Machine-learning estimates, not calculations

crystal; space group; system; method; remark; transition level ε(−3/−4) measured from the VBM [eV]
HfO2; Pca21; Si on Hf's site next to interstitial Ni; ML-estimated HSE; shallow levels aren't counted; 5.66